Crystal	Symmetry	Functional	Remark	Result
GaAs/AlAsP (P content 43.75%) interface, pseudomorphic on Si$_{0.5}$Ge$_{0.5}$(110)	-	ML-HSE06 + spin-orbit coupling	this method failed a lab check	hole barrier from the first layer into the second 0.87 eV
Ge$_{0.61}$Sc$_{0.25}$Ti$_{0.14}$O$_{1.875}$ glass	-	an ML model of a learned potential	-	density 3.67 g/cm³
rhombohedral triiron tetrasulfide (10-11)	No. 148	ML-RPBE	-	adsorption energy of C by RPBE 3.55 eV
tetragonal Cd$_{2}$LaReO$_{4}$(TaO$_{4}$)$_{2}$ (101)	No. 141	ML-r2SCAN	-	ionization energy 7.10 eV